{"compound": "Ga2Te2S", "space_group": "Pmm2", "method": "ML-r2SCAN+rVV10", "Tr(κL)/3 of the isotopically pure material at room temperature (BTE, r2SCAN functional) [W/m·K]": 5}
{"compound": "BaCaAuTeSe₂", "space_group": "Cmcm, #63", "method": "ML-r2SCAN+rVV10", "estimated electronic band gap [eV]": 0.0}